Estimates, from a fitted model

For each compound: ML-estimated band gap [eV]; ML-estimated heat of formation [eV/atom]; ML-estimated thermal conductivity κ [W/mK]
KGaGe3Se8 = 2.27 -0.60 0.68
Hg3.8Cd0.2ZnGa2Te8 = 0.83 -0.32 0.75
CrAu3O6F3 = 1.81 -0.89 2.08
Cs2CuCl1.85Br2.15 = 1.90 -1.57 0.67
C27.75O0.25H18N6 = 1.69 0.12 5.7
YHoO3.99Te0.01 = 4.79 -3.39 2.64
Cu0.5Ge0.5Si0.5Pb1.75S4 = 1.74 -0.57 0.53
SrIn2Cu2O6 = 1.71 -1.72 3.02
AsOsSe = 0.99 -0.36 10.8
HfCl4O12 = 6.24 -0.54 1.92
VRuS = 0.26 -0.65 8.4
Cu2HgSn0.7Ge0.3S4 = 1.03 -0.38 1.36
ZrAl4SnHg2S11 = 2.39 -1.07 0.90
Ni0.8Ba0.2S = 0.70 -0.86 2.17
Ti2SO5 = 2.41 -2.64 2.74
Zn4.8Sr1.2S5Cl2 = 3.11 -1.38 1.22
Al(ClO3)3 = 7.41 -0.54 2.78
Tl3TaO4 = 2.76 -1.73 1.23
Ba0.91Sr0.09O = 4.18 -2.87 1.32
monoclinic CoSi2(AsO5)2 (P21/c) = 3.95 -2.08 3.36
Bi2S2.9Se0.1 = 1.20 -0.31 0.75
monoclinic LiEuGeS3.84Ni0.16 (P21) = 2.03 -1.34 1.49
CsZr1.05W0.95O6 = 3.61 -2.82 1.92
B0.01Ga0.99As = 1.41 -0.40 22.9
NaAlGeO4 = 5.85 -2.59 3.64
MgCr1.54Rh0.46O4 = 2.34 -2.38 6.7
MgAsNaSe3 = 2.05 -0.87 0.90
La4H7NO12 = 4.20 -2.20 1.61
SnTe0.89Se0.11 = 0.22 -0.31 1.65
Zn0.95La0.05O = 3.24 -1.89 12.0
Mn3SO6 = 4.72 -1.94 2.55
Sn0.32Co0.68S3 = 1.28 -0.38 3.56